Machine-learning estimates, not calculations

When a H_i interstitial beside niobium substituting for hafnium in polar orthorhombic HfO2 is calculated with ML-estimated HSE06, the binding energy with pair and constituents neutral is 1.87 eV.